{"compound": "NiBe3", "space_group": "P3m1", "system": "neutral Be vacancy", "method": "ML-DFT-r2SCAN", "change of the net moment by a vacancy [μB]": 0.00}
{"compound": "YGG garnet", "system": "substitutional praseodymium impurity at the yttrium site (Pr_Y), at the defect's most favorable μ limit", "method": "ML-r2SCAN with HSE06 band edges", "remark": "further charges may be stable", "formation energy with Fermi level at valence band top (charge 0) [eV]": 0.1}